Surrogate-model predictions

compound; method; remark; work per unit area to separate the interface into two free surfaces [J/m^2]
Cmcm CaTi2O4(001) on Pnma GdAlO3(001); ML-predicted r2SCAN+rVV10; this method failed a lab check: work of separation; 1.89
cubic actinium(100) on cubic LaRu2(111); ML-predicted r2SCAN+rVV10; -; 2.23
P63/mmc Ru(10-11) on F-43m BeSe(100); ML-predicted r2SCAN+rVV10; this method failed a lab check: work of separation; 2.16
tetragonal tantalum arsenide (103) on monoclinic BaO2H2(001); ML-predicted r2SCAN+rVV10; this method failed a lab check: work of separation; 0.65
cubic lithium bromide (100) on cubic gallium antimonide (100); ML-predicted r2SCAN+rVV10; -; 0.24
hexagonal Nb4AlC3(0001) on cubic cadmium sulfide (111)A; ML-predicted r2SCAN+rVV10; this method failed a lab check: work of separation; 2.9
cubic palladium diantimonide (100) on tetragonal iridium oxide (110); ML-predicted r2SCAN+rVV10; -; 2.1
cubic PtAl(100) on tetragonal iridium oxide (110); ML-predicted r2SCAN+rVV10; -; 2.4